Neural-network predictions for possibly hypothetical materials:

crystal, symmetry, theory, states at the Fermi level [per eV per atom]
Al₄Co₅Mn, "R3̄m, rhombohedral", ML-r2SCAN, 0.368
W₂Pt₈Ge, "C2/m, monoclinic", ML-r2SCAN, 0.629
Zr7Ta9Ir7Pd13Ru, R3m, ML-r2SCAN, 0.548
BaCu4Sb3, P4/mmm, ML-r2SCAN, 0.318
Cu₁₂GeIr₆RhAu₃, "P3̄m1, trigonal", ML-r2SCAN, 0.551
Ca13In6Br43, R3, ML-r2SCAN, 0.145
IrNiPt, I4mm, ML-r2SCAN, 1.04
La16Bi7SbSe4, I4/mmm, ML-r²SCAN+rVV10, 0.73
BaRh6Ga6, Immm, ML-r2SCAN, 0.452
Zr2NbTe6, C2/m, ML-r²SCAN+rVV10, 0.422
InCu₂Dy₂, "P4/mbm, tetragonal", ML-r2SCAN, 0.75
BiPd₂P, "P6₃/mmc, hexagonal", ML-r2SCAN, 0.417
Ir₂Nb₅Pt₅, "C2/m, monoclinic", ML-r2SCAN, 0.633
Rh2ZrSi, Pnma, ML-r2SCAN, 0.549
Pd₉Sr₂Sb, "Cmmm, orthorhombic", ML-r2SCAN, 0.554
Ba2Nd2Zn4B5RhAu3, Amm2, ML-r2SCAN, 0.442